Machine-learning estimates (not first-principles results).

RbAgGeF6 (P-31c, No. 163) | ML-r²SCAN | estimated direct band gap 3.27 eV